compound & space group & system & theory & remark & result \\
\hline
NaRhO2(0001) grown on VH2(111) & - & - & ML-r²SCAN+rVV10 & this method failed a lab check & interfacial work of separation 0.80 J/m2 \\
amorphous Al40Hf35Si19B6 oxide & - & - & ML-r2SCAN & a learned potential made the glass & static dielectric constant ε0 10.3 \\
ZrN(100) grown on GaSb(110) & - & - & ML-r²SCAN+rVV10 & this method failed a lab check & interfacial work of separation 1.21 J/m2 \\
alpha-tungsten & - & dilute Fe dopant & ML-r2SCAN & - & heat of solution with respect to the pure elemental solute 0.96 eV \\
Pr12HfO20 & I23 & - & ML-HSE06 with spin-orbit coupling where it matters, over all directions & - & effective mass of electrons 0.75 m_0 \\
KCe2Cl6 & C2/c & - & ML-r²SCAN+U+rVV10 & - & formation enthalpy -2.56 eV per atom \\
InLuN2 & Pna21 & Mn_{In} center & ML-HSE06 & further charges may be stable & ε(0/1−) − Ev 1.43 eV \\
V3Al in contact with a-ZrO2 & - & - & ML-r2SCAN & a learned potential made the glass & work of separation W_sep without relaxation 2.94 J/m2 \\
Sr2La5Zn8Sn4(102) slab & I4/mmm & - & an ML model of the study of adsorption in HSE06 (starting from r²SCAN's structures) & - & adsorption energy E_ads of COOH calculated with the HSE06 hybrid functional -2.08 eV \\
glassy (La2O3)0.818(SiO2)0.182 & - & - & ML-r²SCAN+rVV10 & a learned potential made the glass & mass density 6.00 g cm⁻³ \\
YTlGePbS5 & P21/c & - & ML-r2SCAN & - & effective mass of electrons 0.75 m_0 \\
interface of In0.5Ga0.5As with GaAs0.875Sb0.125, strained to In0.25Ga0.75As (110) & - & - & ML-HSE06+SOC & this method failed a lab check & VBO (In0.5Ga0.5As − GaAs0.875Sb0.125) -0.05 eV \\
glassy (Sc2O3)0.66(Y2O3)0.34 & - & - & an ML model of a learned potential & - & mass density 4.28 g cm⁻³ \\
TcP & Pnma & - & ML-r2SCAN & - & formation enthalpy -0.62 eV per atom \\
Cu3Sn2N & P63/mmc & (10-10) surface & ML-r2SCAN & - & vacuum work function 4.42 eV \\
GePbO4 & C2/c & H_{i} center & an ML model of the study of a defect (r²SCAN, against HSE06's band edges) & further charges may be stable & mid-gap defect formation energy in the most favourable chemical-potential limit -0.52 eV \\
Ho & Fm-3m & (111) surface & ML-r2SCAN & - & vacuum work function 3.46 eV \\
YAu4In(001) slab & Cmmm & - & ML-r2SCAN & - & E_surf 0.95 J/m2 \\
LaYCdSe4 & I213 & - & ML-r²SCAN+rVV10 & - & effective mass of electrons 0.54 m_0 \\
Ba0.5Sr0.5TiO3/AgTaO3 on GdScO3(001) & - & - & an ML model of a dielectric-dependent hybrid+SOC & this method failed a lab check & VBO (Ba0.5Sr0.5TiO3 − AgTaO3) -0.23 eV \\
amorphous Ga0.8Hf0.2O1.6 on monolayer WS2 & - & - & ML-r²SCAN with hybrid band edges & a learned potential made the glass; this method failed a lab check & CBO (barrier for electrons) 0.24 eV \\
BeAl2O4 (beryllium aluminate) & P-3m1 & - & ML-r2SCAN & - & r2SCAN electronic dielectric constant 2.96 \\
SrMgP3O2N5 & P21/c & Li_{Sr} center & ML-r²SCAN with HSE06 band edges & further charges may be stable & ε(0/1−) − Ev 1.03 eV \\
Zn3Al2S6 & C2 & - & ML-r2SCAN & - & high-frequency dielectric constant 4.97 \\